## AlSb/In0.5Al0.5As on GaSb(110)
ML-HSE06 with spin–orbit coupling results
remark: this method failed a lab check
valence band lineup (first layer measured from the second layer): 0.38 eV

## Al0.875Ga0.125Sb/In0.8125Ga0.1875As on InP(110)
ML-HSE06 with spin–orbit coupling results
remark: this method failed a lab check
valence band lineup (first layer measured from the second layer): 0.44 eV